Surrogate-model predictions

compound & functional & remark & work of separation [J/m²] \\
\hline
hexagonal Zr$_{3}$Al$_{3}$C$_{5}$(0001)/cubic PbSe(100) & estimated r2SCAN+rVV10 & this method failed a lab check: work of separation & 1.49 \\
I4/mmm Sr3Ti2O7(001) on F-43m LiAlSi(100) & estimated r2SCAN+rVV10 & - & 1.46 \\
cubic LuMg(100)/tetragonal ThOTe(001) & estimated r2SCAN+rVV10 & this method failed a lab check: work of separation & 1.36 \\
monoclinic Ag$_{2}$SiS$_{3}$(001)/cubic CdO(100) & estimated r2SCAN+rVV10 & - & 0.55 \\
orthorhombic Sr$_{2}$Nb$_{2}$O$_{7}$(010)/cubic CdS(110) & estimated r2SCAN+rVV10 & - & 0.82 \\
Pm-3n V3Sn(100) on Pm-3m ScAl3(110) & estimated r2SCAN+rVV10 & - & 3.03 \\
orthorhombic Ba$_{2}$In$_{2}$O$_{5}$(100)/orthorhombic As$_{2}$O$_{5}$(100) & estimated r2SCAN+rVV10 & - & 2.37 \\
trigonal Co$_{2}$AlSi$_{2}$(0001)/orthorhombic YGe$_{3}$(010) & estimated r2SCAN+rVV10 & - & 2.52 \\
cubic TaC(100)/tetragonal Hf$_{5}$Te$_{4}$(110) & estimated r2SCAN+rVV10 & - & 1.39 \\
cubic Ta(100)/tetragonal GeO$_{2}$(100) & estimated r2SCAN+rVV10 & this method failed a lab check: work of separation & 3.81 \\
Pnnm NiSb2(010) on P4/mbm YB4(110) & estimated r2SCAN+rVV10 & - & 2.19 \\
R-3m Bi3Se4(0001) on I4/mmm TiGa3(001) & estimated r2SCAN+rVV10 & - & 1.75 \\
cubic Ag(100)/cubic ZrMo$_{2}$(100) & estimated r2SCAN+rVV10 & - & 2.76 \\
P-6m2 MoC(10-10) on I4/mcm Pt3Ge(101) & estimated r2SCAN+rVV10 & - & 3.58 \\
P63/mmc Tc(0001) on P6422 TaSi2(10-10) & estimated r2SCAN+rVV10 & - & 4.4 \\
orthorhombic Fe$_{3}$Al$_{2}$Si$_{4}$(001)/tetragonal Zr$_{3}$Te(101) & estimated r2SCAN+rVV10 & - & 3.47 \\